Q: What does ML-r2SCAN+U give for AlCa4CrO25Ti9 [P21]?
A: The bulk modulus B is 151 GPa.